Rough figures, taken from calculations and perturbed at random

## zinc-blende AlAs, Pd_int(0)
approximate r2SCAN results
remark: The lowest form's or the saddle's largest moves, in the smaller cell and then in HSE06, add up to over 0.8 Å, so HSE06's value is less sure
diffusion barrier (in all three dimensions): 0.03 eV

## La2O3, interstitially diffusing Au, q = +1, hexagonal
approximate r2SCAN results
energy barrier for diffusion (excluding formation) (within the (0 0 1) plane): 0.33 eV

## GeO2, Sn_i, q = +4, rutile
approximate r2SCAN results
diffusion barrier (along [0 1 0]): 2.2 eV

## garnet Y3Al5O12, N on the O site paired with a O vacancy carrying total charge -1
approximate HSE06 results
remark: At the highest saddle the closed shell isn't the lowest electronic state
migration barrier (along [1 -1 -1]): 3.49 eV

## β-Si3N4, interstitially diffusing Au with charge -1
approximate r2SCAN results
hopping barrier for long-range diffusion (along [0 0 1]): 0.49 eV

## bulk hexagonal BN, -1 state of Sb(i)
approximate r2SCAN results
remark: The lowest form's or the saddle's largest moves, in the smaller cell and then in HSE06, add up to over 0.8 Å, so HSE06's value is less sure
migration barrier (within the (0 0 1) plane): 0.14 eV

## fluorite-type CoSi2, Nb_Co with a neighbouring V_Co
approximate r2SCAN results
migration barrier (in all three dimensions): 2.63 eV

## hafnon, HfSiO4, diffusing Al interstitials carrying total charge +1
approximate HSE06 results
kinetic barrier to long-range diffusion (in all three dimensions): 1.89 eV

## SiC in P63mc, cobalt migration by the interstitial mechanism, 4H, charge 0, unpaired electrons: 1
approximate HSE06 results
migration barrier (within the (0 0 1) plane): 1.96 eV

## Al2O3, F_O bound to a nearest-neighbour O vacancy carrying total charge +1, corundum
approximate r2SCAN results
remark: At the highest saddle the closed shell isn't the lowest electronic state
activation energy for migration (in all three dimensions): 5.14 eV

## HfZrO4 in Pc, Fe(i) in charge state 0, ordered ferroelectric, unpaired electrons: 2
approximate r2SCAN results
hopping barrier for long-range diffusion (along [1 0 0]): 1.94 eV